Neural-network predictions for materials that may not exist (not simulated directly):

Calculations on tetragonal Y3Zr4Rh6B8 (P4/nmm) with ML-r2SCAN meta-GGA yield a formation energy per atom of -0.85 eV per atom.

With ML-r2SCAN meta-GGA, we obtain for tetragonal LaPb3O (P4/nmm) a formation energy per atom of -1.31 eV per atom.

Calculations on Ta2S3 (P6322) with ML-r2SCAN meta-GGA yield a formation energy per atom of -1.24 eV per atom.

With ML-r2SCAN meta-GGA, we obtain for tetragonal CrGa8Fe2Si2NiB4 (P4mm) a formation energy per atom of -0.05 eV per atom.